According to ML-r2SCAN, the Re₃Ir–a-Al₂O₃ interface (remark: a learned potential made the glass) has a W_sep (unrelaxed) of 1.96 J/m2. According to ML-r2SCAN and HSE06, monoclinic NpRaO₄ [C2/m, no. 12] has a high-frequency dielectric constant of 4.35. According to ML-r2SCAN, monoclinic Cu₂RhLa₂ [C2/m, no. 12] has a bulk modulus B of 65 GPa. According to ML-r2SCAN, a (001)-oriented tetragonal ZnIrOsTa surface [P4₂/mmc, no. 131] has a vacuum work function of 4.07 eV. According to ML-r2SCAN with HSE06's shift, amorphous Ge30As31Se39 (remark: a learned potential made the glass; this method failed a lab check) has a predicted optical band gap E_g from the Tauc plot of 1.03 eV. According to ML-r2SCAN, amorphous In₂O₃–TeO₂–La₂O₃ (55.2 mol% In₂O₃, 40 mol% TeO₂, 4.8 mol% La₂O₃) (remark: a learned potential made the glass) has a static dielectric constant ε_0 of 17.2. According to ML-HSE06, substitutional indium on the zinc site (In(Zn)) in rhombohedral zinc metagermanate [R3̄, no. 148] (remark: further charges may be stable) has a trap level E_t − E_v (+/0) of 4.44 eV. At the ML-r2SCAN+rVV10 level, W-terminated W₂B (001) (CuAl2 type) with an Al (111) overlayer (remark: this method failed a lab check) shows a work of interfacial separation per unit area of 4.16 J/m2. At the ML-HSE06 with spin–orbit coupling level, Al₀.₇₅Ga₀.₂₅As₀.₃₇₅P₀.₄₃₇₅Sb₀.₁₈₇₅/GaAs, strained to Ge (110) (remark: this method failed a lab check) shows a VBO (first layer − the second layer) of -0.28 eV. According to ML-r2SCAN, orthorhombic BiNi₃N [Cmcm, no. 63] has an orientation-averaged linear expansion coefficient α(300 K) of 13.7 ppm/°C. At the ML model of a learned potential level, amorphous SiO₂–Ta₂O₅–ZnO (48.8 mol% SiO₂, 19 mol% Ta₂O₅, 32.1 mol% ZnO) shows a ρ of 4.46 g/cm^3. According to ML-HSE06 with spin–orbit coupling, Si0.78125Ge0.21875/Ge0.90625Sn0.09375 on Si(001) (remark: this method failed a lab check) has a CBO (second layer − the first layer) of 0.22 eV. At the ML-r2SCAN+rVV10 level, FrNaCdSe2 [I-4m2] shows an effective mass of a hole (m*_h) of 1.20 mₑ. At the ML-HSE06 level, monoclinic Mo₂Ta₆SeO₁₈ [C2/m, no. 12] shows a high-frequency dielectric constant of 5.63. At the ML-r2SCAN+rVV10 level, orthorhombic Sr₆P₂NBr₃ [Cmme, no. 67] shows a Tr(κ_L)/3 of the isotopically pure material at 300 K (BTE, r2SCAN functional) of 1.27 W/(m K). According to ML-r2SCAN+rVV10 with HSE06 band edges, the cubic KBr (100)/tetragonal SrTiN₂ (001) interface has a VBO (film − the substrate) of -3.15 eV. At the ML-r2SCAN with HSE06's shift level, amorphous Sb₅₅In₂₅As₁₂Al₈ (remark: a learned potential made the glass; this method failed a lab check) shows a predicted optical band gap E_g from the Tauc plot of 0.40 eV. At the ML-r2SCAN level, a (110)-oriented monoclinic Nb₈Ga₂O₂₁ surface [C2/m, no. 12] (from the bulk band edges) shows an ionisation energy of 5.85 eV. According to ML-r2SCAN+rVV10, I4/mmm In(001) on I-42m Cu2WS4(001) (remark: this method failed a lab check) has an interface separation energy of 0.35 J/m2. According to ML-r2SCAN, the crystalline Nb₃Cr–a-Al₂O₃ interface (remark: a learned potential made the glass; this method failed a lab check) has an eWF of 3.93 eV. At the ML-HSE06 level, monoclinic NbP₄O₁₂ [C2/c, no. 15] shows a high-frequency dielectric constant of 2.64. According to ML-HSE06, substitutional sulfur on the nitrogen site (S(N)) in monoclinic Al₂GaN₃ [Cm, no. 8] (remark: further charges may be stable) has a trap level E_t − E_v (+/0) of 4.50 eV. At the ML-r2SCAN level, the (001) surface of GeO2 [Pbca] shows an ionisation energy of 8.27 eV. According to ML-r2SCAN, tetragonal MnRu₃V₄ [P4/mmm, no. 123] has a predicted band gap of 0.00 eV.